Machine-learning estimates, not calculations

formula  method  work of separation per unit area [J m-2]
Ag2O(110) (Pn-3m)/CaF2(110) (Fm-3m)  ML-predicted r2SCAN+rVV10  0.94